ML estimates for possibly hypothetical materials (not first-principles results):

We ran an ML model of the study of a defect (r2SCAN, against HSE06's band edges) on interstitial H in Sc2Si2O7 in Fd-3m (remark: further charges may be stable) and found that its defect's formation energy in mid-gap, under the growth that favours it is 1.8 eV. We ran ML-r2SCAN with HSE06 band edges on K on Mg's site in MgCO3 in Pmmn (in the growth that favours it most) (remark: further charges may be stable) and found that its formation energy with Fermi level in mid gap is 1.7 eV.